Wherever a method is named below, the value is a machine-learned estimate of what it would give, not a calculation or measurement. Some random noise has been added.

For reference, the surrogate DFT (r2SCAN) relaxed adhesion energy (work per area to split the interface, minimized over which surface keeps the impurity) for the Cu(111)/RuO2(100) stack with 3.6 atoms/nm² of oxygen between the layers (remark: not checked against measurements) is 1.58 J m-2.
In the case of the C interstitial complexed with the Ni interstitial ($\mathrm{C_{i}}$–$\mathrm{Ni_{i}}$) in θ-Al$_2$O$_3$, the pairing energy for neutral defects (positive = bound) from surrogate hybrid DFT (HSE06) is 3.8 eV.
The surrogate hybrid DFT (HSE06) value of the E_bind for neutral pair from neutral constituents (isolated defects minus complex) for the Sn–Ba complex (Sn(Si)–Ba(Si)) in silicon (Si) is about 0.49 eV.
With the surrogate hybrid DFT (HSE06) functional, the complex binding energy for neutral pair from neutral constituents (isolated defects minus complex) for the Be_Ga–Bᵢ pair in alpha-GaN works out to 4.02 eV.
For a substitutional beryllium atom at the Si(001) face beneath a layer of VRh (remark: an idealized interface), surrogate DFT (r2SCAN) gives the best-site segregation energy as -2.08 eV.
Surrogate hybrid DFT (HSE06) predicts the pairing energy (neutral defects, energy released on pairing) for the complex formed by Pt incorporated on the B sublattice and interstitial Zr (Pt_B–Zr_i) in zinc-blende BAs to be 1.10 eV.
Surrogate DFT (r2SCAN) predicts the segregation energy (energy change on moving the dopant from inside the semiconductor to its most stable interface site) for silicon on the Ge sublattice at the junction of YSi (CrB type) and Ge(001) (remark: an idealized interface) to be about -0.15 eV.
Using surrogate DFT (r2SCAN), we find that the interface segregation energy for CaSi (CrB type) on Si(110) with the fluorine interstitial at the interface (remark: an idealized interface) is -3.06 eV.
The entry for one titanium atom in an interstitial position at the buried interface of a-ScTaO4-covered SiGe(001) (remark: an idealized interface; a learned potential made the glass) records the surrogate DFT (r2SCAN) segregation energy (minimum dopant energy over interface sites minus its energy within the semiconductor) as about -3.56 eV.
For substitutional beryllium at the Si(001) face beneath a layer of a-ScTaO4 (remark: an idealized interface; a learned potential made the glass), the segregation energy per atom (most stable interface position minus a position inside the semiconductor) at the surrogate DFT (r2SCAN) level of theory is -0.9 eV.
The surrogate hybrid DFT (HSE06) association energy (energy released on pairing) for neutral pair from neutral constituents for the ($\mathrm{Ga_{Zr}}$–$\mathrm{C_{O}}$) defect complex in ZrSiO$_{4}$ (I4$_{1}$/amd, No. 141) is about 3.0 eV.
Surrogate DFT (r2SCAN) puts the relaxed separation energy per unit area for the Pb(001)/B-ended NbB2(0001) boundary decorated with 3.0 atoms of boron per square nanometre (remark: not checked against measurements) at about 0.38 J m-2.
